A fitted model's guesses:

We ran ML-r2SCAN on the (11-21) surface of Y6CoIn2 (space group P-62m) and found that its DFT-r2SCAN CO adsorption energy is -3.04 eV.
We ran ML-r2SCAN on largely disordered CdZr on amorphous ZrO2 (remark: a learned potential made the glass; this method failed a lab check) and found that its effective work function (EWF) is 3.60 eV.